# Estimates from a network trained on simulations for real and hypothetical materials (not simulated directly)

When F-43m BN(100) on I-42d CuInSe2(110) is calculated with ML-r²SCAN+rVV10 with HSE06 band edges, the E$_v$(BN) - E$_v$(CuInSe$_2$) is -1.33 eV.
We ran ML-r²SCAN+rVV10 with HSE06 band edges on Cmcm CaSO4(100) on P-4m2 AlInP2(100) [zincblende (110)] and found that its E$_v$(CaSO$_4$) - E$_v$(AlInP$_2$) is -3.75 eV.
We ran ML-r²SCAN+rVV10 with HSE06 band edges on cubic SrO(100)/cubic AlP(110) and found that its E$_v$(SrO) - E$_v$(AlP) is -1.49 eV.
We ran ML-r²SCAN+rVV10 with HSE06 band edges on half-Heusler TaRuSb(100)/orthorhombic MgTe$_2$O$_5$(001) and found that its E$_v$(TaRuSb) - E$_v$(MgTe$_2$O$_5$) is 0.88 eV.
When I4/mmm Ba2ZrS4(001) on P21/m HfSe3(001) is calculated with ML-r²SCAN+rVV10 with HSE06 band edges, the E$_v$(Ba$_2$ZrS$_4$) - E$_v$(HfSe$_3$) is 0.20 eV.
When tetragonal Cu$_2$ZnGeSe$_4$(101)/zinc-blende ZnTe(110) is calculated with ML-r²SCAN+rVV10 with HSE06 band edges, the E$_v$(Cu$_2$ZnGeSe$_4$) - E$_v$(ZnTe) is 0.00 eV.
When Fm-3m Li2Te(111) on Fm-3m ZrO2(110) is calculated with ML-r²SCAN+rVV10 with HSE06 band edges, the E$_v$(Li$_2$Te) - E$_v$(ZrO$_2$) is 2.35 eV.
When rhombohedral Bi$_2$Te$_2$Se(0001)/cubic AlSb(111)B is calculated with ML-r²SCAN+rVV10 with HSE06 band edges, the E$_v$(Bi$_2$Te$_2$Se) - E$_v$(AlSb) is -0.81 eV.